Estimates, from a fitted model

# ML-estimated band gap [eV]
Zn0.6Mn0.4Sb [Pbca] | 0.47
CsAlSe2 | 3.70
CsEuH3 | 2.18
Cs5SnAs3 | 0.85
CeAl3Se6 | 2.24
Ba0.06Sr1.94MnWO6 | 2.33
Bi2Se2.9S0.1 | 0.50
SnZrO3 | 2.65
K1.94Cs0.06NbCuS4 | 2.78
SbCuAgO4 | 2.02
SnS1.78Se0.22 | 1.94
TlV2CrO7 [P2/c] | 1.65
Na6Cd0.95Zn0.05Cl8 | 5.84
Li2Al2SiS6 | 4.43
Cs0.04K0.96CoO2 | 1.46
FeBi(TeO3)3 | 2.43
InBi0.2Sb1.8S4Cl | 1.75
Ba4Ag6Te5O11 | 2.00
LaAg1.25N1.8O0.2 | 1.34
Au0.94Rh0.06ClO | 1.52
Yb0.5Ho1.5SO2 | 3.46
Ta3Se4Br | 0.62
Na2Eu6Si6Ag4S21 | 2.31
NdZr2PdCl7 | 1.24